Estimates, from a fitted model

# ML-estimated C11 [GPa]; ML-estimated elastic modulus E [GPa]; ML-estimated enthalpy of formation from the elements [eV/at.]
Ni₀.₆₅V₀.₃₅, 294 239 -0.13
BiCs₃Se₃, 21.7 17.4 -1.1
LuSbO4 (I41/amd), 284 169 -2.6
Cu₂KF₅, 82 58 -2.2
Ho2MgMn5Ge4N4, 205 165 -0.71
HfAl₀.₆Sn₂.₄ (I4/mmm), 146 123 -0.35
Ti0.18V0.82, 189 102 -0.04
Zn₀.₅₉Ge₀.₄₁, 111 93 0.00
PbAl₃Nd₃O₁₀, 296 253 -3.4
ordered Cs₀.₅Rb₀.₅Br, 33.0 18.6 -2.1
Sn0.2In0.8, 46.9 18.2 -0.04
Ta₂MgPb₃O₉, 165 154 -2.4
RbDyCl₄, 37.5 22.3 -2.5
CdNaBr₃, 35.4 23.3 -1.4
GaGdSbAs, 113 81 -0.8
ZnCsCl₃, 24.7 17.7 -1.9